# Properties predicted by machine learning for materials that may not exist (not first-principles results)

- Al2Ca4Si2O11 (C2, #5), Ge_{Al}: ML-r2SCAN with HSE06 band edges (remark: further charges may be stable) transition level ε(0/+1) measured from the VBM 4.76 eV
- AlIn on amorphous HfO2: ML-r2SCAN (remark: a learned potential made the glass) unrelaxed work of adhesion 1.37 J/m2
- (010)-oriented AlW2B2 surface (Cmmm, #65): ML-r2SCAN electron work function 4.04 eV
- 1L-WSSe (Se side down)/Tl(10-10) interface: ML-r2SCAN+rVV10 with HSE06 band edges (remark: this method failed a lab check) Schottky barrier to the conduction band 0.59 eV
- Hf2Ga2Al (Fdd2): ML-r2SCAN Drude plasma frequency 3.55 eV
- AgThTeS (P2_1/c, #14): ML-r2SCAN isotopically pure average lattice thermal conductivity at 300 K (r2SCAN, BTE) 1.16 W m⁻¹ K⁻¹
- BaMgCo2F8 (P2/m), (10-1) surface, from the bulk band edges: ML-r2SCAN+U ionization energy 6.41 eV
- AlLaBa3GeO8 (C2/m, #12): ML-HSE06 predicted VBM–CBM gap 5.51 eV
- a-Nb0.91La0.09O2.41: ML-r2SCAN+rVV10 (remark: a learned potential made the glass) tensile modulus 66 GPa
- 1L-WS2/NiSi2(110) interface: ML-r2SCAN+rVV10 rigid work of separation 0.36 J/m2
- Pm-3m TbMg(100) on P-3m1 SrZn2P2(0001), fit 2: ML-r2SCAN+rVV10 with HSE06 band edges (remark: this method failed a lab check; 4f levels left out) Schottky barrier to the conduction band 0.54 eV
- a-Si0.9Sm0.1O1.95/SiGe3 insulator-semiconductor interface: ML-r2SCAN with hybrid band edges (remark: a learned potential made the glass; this method failed a lab check; 4f levels left out) conduction-band offset ΔE_c (Si0.9Sm0.1O1.95 relative to SiGe3) 3.70 eV
- film of crystalline Ti3VC4 on a-Al2O3, interfacial oxygen 2 nm⁻²: ML-r2SCAN (remark: a learned potential made the glass; this method failed a lab check) effective metal work function 4.26 eV
- film of largely disordered Tc3Pb on a-ZrO2: ML-r2SCAN (remark: a learned potential made the glass; this method failed a lab check) effective metal work function 4.24 eV
- (100)-oriented GaFeLa4 surface (F-43m, #216): ML-PBEsol electron work function 2.72 eV
- Na3BAs2 (C2/c, #15): ML-r2SCAN and r2SCAN+rVV10 ε(0) 9.8